Machine-learning estimates for possibly hypothetical materials (not first-principles results).

CaNiSe2O8 in R-3, rhombohedral was studied in ML-r2SCAN+U and HSE06, where its low-frequency dielectric constant equals 11.6.
Th2NaCs3Se6 in C2/m, monoclinic was studied in ML-r2SCAN and r2SCAN+rVV10, where its low-frequency dielectric constant equals 11.4.
Hf2YNaO6 in P2/m, monoclinic was studied in ML-r2SCAN0, where its low-frequency dielectric constant equals 15.7.
Ce2ThO6 in Immm was studied in ML-r2SCAN+U and HSE06, where its low-frequency dielectric constant equals 25.5.
Cs3TaSe4 in I-43m was studied in ML-r2SCAN and r2SCAN+rVV10, where its low-frequency dielectric constant equals 6.48.
Within ML-r2SCAN meta-GGA, SnAgSc in F-43m, cubic is found to have a low-frequency dielectric constant of 22.7.
Cu2BiSbS4 in Pmmn, orthorhombic was studied in ML-r2SCAN meta-GGA, where its low-frequency dielectric constant equals 31.5.
Na6Rb3CsP6O20 in Cmmm, orthorhombic was studied in ML-r2SCAN meta-GGA, where its low-frequency dielectric constant equals 6.37.
Within ML-r2SCAN meta-GGA, MgSrB2O5 in P1, triclinic is found to have a low-frequency dielectric constant of 7.5.
Within ML-r2SCAN and r2SCAN+rVV10, Na5Rb2K3Cl10 in P-1, triclinic is found to have a low-frequency dielectric constant of 5.85.
Within ML-r2SCAN+rVV10, YSr2Sb3O8 in P21/m, monoclinic is found to have a low-frequency dielectric constant of 12.0.
Within ML-r2SCAN+U and HSE06, Y4BaGe2O11 in Cm, monoclinic is found to have a low-frequency dielectric constant of 13.9.
Within ML-r2SCANh, NbTh2LaO8 in I-42m, tetragonal is found to have a low-frequency dielectric constant of 22.4.
WMg3N4 in Pmn21, orthorhombic was studied in ML-r2SCAN meta-GGA, where its low-frequency dielectric constant equals 8.8.
CaC4O4 in I41/amd, tetragonal was studied in ML-r2SCAN meta-GGA, where its low-frequency dielectric constant equals 6.39.
Na5Pr4Ge4O16F in I-4 was studied in ML-r2SCAN meta-GGA, where its low-frequency dielectric constant equals 13.5.
Within ML-r2SCAN+U and HSE06, W11Sr6O34 in P41212, tetragonal is found to have a low-frequency dielectric constant of 22.6.
Within ML-r2SCAN+D4, Na7I8 in C2/m, monoclinic is found to have a low-frequency dielectric constant of 8.4.
Within ML-r2SCAN meta-GGA, ZnCu2SiTe2S2 in Fmm2, orthorhombic is found to have a low-frequency dielectric constant of 11.7.
TaZrAcO6 in P2/m, monoclinic was studied in ML-PBE0, where its low-frequency dielectric constant equals 21.3.
Within ML-r2SCAN+U, with HSE06's ε∞, V2MnO6 in Pbcn, orthorhombic is found to have a low-frequency dielectric constant of 24.5.
Zn2Ge2As3P in C2 was studied in ML-r2SCAN meta-GGA, where its low-frequency dielectric constant equals 14.2.
Sc2NiO4 in Imma, orthorhombic was studied in ML-r2SCAN+U, with HSE06's ε∞, where its low-frequency dielectric constant equals 13.4.
Ga8Cr4AlSc3O24 in R3, rhombohedral was studied in ML-r2SCAN+U and HSE06, where its low-frequency dielectric constant equals 14.1.
NiBa2Ge2OS6 in P-421m, tetragonal was studied in ML-r2SCAN meta-GGA, where its low-frequency dielectric constant equals 8.5.
Within ML-r2SCAN+U and HSE06, Fe2GeO4 in R-3, rhombohedral is found to have a low-frequency dielectric constant of 10.1.
Within ML-r2SCANh, Rb9Cs3Si20O46 in Amm2, orthorhombic is found to have a low-frequency dielectric constant of 6.19.
NbKTl2F6 in C2/m, monoclinic was studied in ML-r2SCAN+U and HSE06, where its low-frequency dielectric constant equals 12.3.
Within ML-r2SCAN and r2SCAN+rVV10, SrSe in Fm-3m is found to have a low-frequency dielectric constant of 10.0.
ScHfWO6 in P42nm was studied in ML-r2SCAN+U and HSE06, where its low-frequency dielectric constant equals 33.6.
Within ML-r2SCAN meta-GGA, Er2Sr3F12 in P4/mbm, tetragonal is found to have a low-frequency dielectric constant of 8.9.
Within ML-r2SCAN and r2SCAN+rVV10, CaHI in P4/nmm is found to have a low-frequency dielectric constant of 8.3.